Machine-learning estimates, not calculations

Ru in P63/mmc, Sb migration by the vacancy mechanism, hcp, on Ru's site, paired with a vacancy of Ru by ML-r²SCAN → migration barrier 2.45 eV
Ge (germanium), complex formed by a K interstitial defect and Al at a substitutional site by ML-predicted HSE06 → binding energy E<sub>b</sub> (Al<sub>Ge</sub>′ + K<sub>i</sub><sup>•</sup> → (Al<sub>Ge</sub>–K<sub>i</sub>)<sup>×</sup>, positive means attraction) 0.41 eV